Predictions of a model fitted to DFT for real and hypothetical materials (not calculations)

ML-DFT (r2SCAN) run on GaInO3 (Pna21), (100) surface finished: ionization potential (IP) = 6.6 eV
ML-r2SCAN+rVV10 run on Bi(0001) on ScN(001) (rock salt structure) (remark: this method failed a lab check) finished: ideal work of separation = 0.5 J m-2
ML-r2SCAN+rVV10 with HSE06 band edges run on perovskite CaSnO3(001) grown on InP(110) finished: band offset VBM(CaSnO3) − VBM(InP) = -2.6 eV
ML-r2SCAN and HSE06 run on Pd(BF4)F (P4/n) finished: ε∞ = 2.5
ML-DFT (r2SCAN) run on lanthanum palladium carbide (La6Pd2C) (P21/c), Pd/La site exchange, charge: 0 finished: energy required to interchange two atoms on nearby lattice sites = 2.6 eV
ML-r2SCAN+D3 run on Ga–As–Se–S glass (7 at.% Ga, 6 at.% As, 73 at.% Se and 14 at.% S) (remark: a learned potential made the glass) finished: estimated band gap excluding tail states = 1.5 eV
ML-hybrid DFT (HSE06) run on Np5Se2Br3O5 (C2/c) finished: estimated E_gap = 2.0 eV
ML-hybrid DFT (HSE06) run on BaYAuSe3 (Cmcm), neutral Se vacancy, Se-rich finished: energy of formation = 2.1 eV